Q: What does ML-r²SCAN give for RhPt<sub>7</sub> (Fm-3m)?
A: The v<sub>m</sub> is 2.18 km/s.